Estimated by a model fitted to DFT

According to surrogate r2SCAN, Nb interstitial in charge state +1 in CaF2 (fluorite-type) has a migration energy of 1.92 eV.

According to ML-r2SCAN, diffusing As interstitials in charge state +5 in HfSiO4 (zircon-type) has a migration enthalpy of 1.51 eV.